Properties predicted by machine learning for known or invented materials.

| Crystal | Symmetry | Functional | Effective hole mass [mₑ] |
|---|---|---|---|
| Rb6OTe2 | P-3m1 | ML-r2SCAN+rVV10 | 6.2 |
| VO₂F·H₂O | P1 | ML-r2SCAN+rVV10 | 4.8 |